These calculated values have been blurred a little, so none is exact

monoclinic HfO2, Ta substituting for Hf beside La substituting for Hf; approximate HSE06; binding energy (positive if they attract) (La_Hf(-1) + Ta_Hf(0) → La_Hf–Ta_Hf(-1)) -0.04 eV
theta-Al2O3, Hf on Al's site next to Mg on Al's site; approximate HSE06; binding energy at E_F = the conduction band's bottom -0.06 eV
monoclinic ZrO2 (space group P21/c), single Hf atom replacing Zr with an extra O atom between lattice sites as its nearest neighbour; approximate HSE06; energy gain upon Hf_Zr(0) + O_i(+2) → Hf_Zr–O_i(+2) -0.13 eV
beta-Ga2O3 (space group C2/m), C on O's site next to Zr on Ga's site; approximate HSE06; binding energy associated with C_O(0) + Zr_Ga(+1) → C_O–Zr_Ga(+1) -0.46 eV
CuAu-I ordered InGaAs2, S_As substitutional defect in the first coordination shell of substitutional S on the As site, an ordered alloy; approximate HSE06; energy lowering upon pairing, S_As(+1) + S_As(+1) → S_As–S_As(+2) -0.19 eV
crystalline InGaZnO4, with Ga and Zn ordered in rows, vacant indium site beside lithium in place of one zinc atom; approximate HSE06 (remark: Li_Zn–v_In can rearrange into a lower defect); charge-conserving binding energy for Li_Zn(-1) + v_In(-2) → Li_Zn–v_In(-3) -0.65 eV
diamond cubic Si (space group Fd-3m), substitutional indium on the silicon sublattice paired with a cobalt interstitial; approximate HSE06; association energy for In_Si(-1) + Co_i(+1) → In_Si–Co_i(0) 0.7 eV
wurtzite AlN (space group P63mc), Sc on Al's site next to Si on Al's site; approximate HSE06; binding energy (positive if they attract) (Sc_Al(0) + Si_Al(+1) → Sc_Al–Si_Al(+1)) -0.16 eV
wurtzite GaN, nearest-neighbor pair of the Ga vacancy and Zn in place of one Ga atom; approximate HSE06 (remark: Zn_Ga–v_Ga(+1) can rearrange into a lower defect; the host may rearrange around Zn_Ga–v_Ga(+1); Zn_Ga–v_Ga can rearrange into a lower defect); complex binding energy for total charge +1 1.64 eV
4H-SiC, Ti in place of one Si atom beside Sc substituting for Si; approximate HSE06; binding energy associated with Sc_Si(-1) + Ti_Si(0) → Sc_Si–Ti_Si(-1) 0.37 eV
zinc-blende GaAs (space group F-43m), complex of selenium replacing an arsenic atom and a selenium atom occupying an arsenic site; approximate HSE06; binding energy (positive if they attract) (between neutral defects) -0.25 eV
molybdenite (MoS2) (space group P63/mmc), V_Mo-H_i pair; approximate HSE06; pair binding energy for a Fermi level at the valence band's top 1.54 eV
h-BN, single C atom replacing B and a single Al atom replacing B side by side; approximate HSE06; binding energy for Al_B(0) + C_B(+1) → Al_B–C_B(+1) 0.62 eV
cubic diamond (C), Al replacing a C atom paired with Si on the C site; approximate HSE06; binding energy (positive if they attract) (Fermi level at the conduction band's bottom) -3.54 eV
zinc-blende GaP, O_P-Zn_Ga pair; approximate HSE06; binding energy (positive if they attract) (O_P(-1) + Zn_Ga(-1) → O_P–Zn_Ga(-2)) -0.43 eV